{"compound": "rhombohedral Ca₆Hf₄Mn₆Fe₈Pd₃", "space_group": "No. 166", "method": "ML-r2SCAN", "unscreened plasma frequency [eV]": 1.85}
{"compound": "Ta₂O₅(111)–Nb(110) interface", "method": "ML-r2SCAN+rVV10 with HSE06 band edges", "Schottky barrier Φn [eV]": 0.66}
{"compound": "single-layer GaSe/Fe(110) interface", "method": "ML-r2SCAN+rVV10", "energy per unit area to separate the interface into unrelaxed slabs [J/m2]": 1.07}
{"compound": "double-layer Ta₂NiSe₆", "method": "ML-r2SCAN+rVV10", "remark": "this method failed a lab check", "separation energy per unit area [J/m2]": 0.336}
{"compound": "monoclinic GeSeS", "space_group": "No. 4", "method": "ML-r2SCAN and r2SCAN+rVV10", "ε_inf": 5.80}
{"compound": "trigonal As₃AuSe₂", "space_group": "No. 164", "method": "ML-r2SCAN+rVV10", "unscreened plasma frequency [eV]": 4.17}
{"compound": "amorphous Ta60Al32Si8 oxide", "method": "ML-r2SCAN", "remark": "a learned potential made the glass", "total dielectric constant (electronic + ionic)": 12.4}
{"compound": "Ca-terminated CaTiO₃(010)–Au(111) interface", "method": "ML-r2SCAN+rVV10", "remark": "this method failed a lab check", "interface separation energy [J/m2]": 0.80}
{"compound": "monoclinic Cs₃Si₂Au₃N₆", "space_group": "No. 14", "method": "ML-HSE06", "predicted energy gap [eV]": 2.06}
{"compound": "I41/a ZrGeO4(001) on R-3m SrSn2As2(0001)", "method": "ML-r2SCAN+rVV10", "remark": "this method failed a lab check", "work of separation per unit area [J/m2]": 0.35}
{"compound": "tetragonal Al₂Rh₂Zn", "space_group": "No. 127", "method": "ML-r2SCAN", "unscreened plasma frequency [eV]": 5.15}
{"compound": "amorphous Si-W-O-N (cation ratio Si:W = 68:32, N/(N+O) = 0.21)", "method": "ML-r2SCAN", "remark": "a learned potential made the glass", "form. energy [eV per atom]": -2.29}
{"compound": "cubic Ni₆Ca₂₃Ag", "space_group": "No. 225", "method": "ML-r2SCAN, quasi-harmonic to first order", "mean linear thermal expansion coefficient at 300 K from r2SCAN [10⁻⁶/K]": 17.0}
{"compound": "film of crystalline Hf₃RuC₄ on amorphous Al₂O₃", "method": "ML-r2SCAN", "remark": "a learned potential made the glass; this method failed a lab check", "Φm,eff [eV]": 4.20}
{"compound": "triclinic GaP₃N₆", "space_group": "No. 1", "system": "nitrogen self-interstitial (Nᵢ)", "method": "ML-HSE06", "remark": "further charges may be stable", "(−/0) level relative to the valence band maximum [eV]": 2.76}
{"compound": "orthorhombic K₂MgZnF₆", "space_group": "No. 70", "method": "ML-r2SCAN", "formation energy per atom [eV per atom]": -3.21}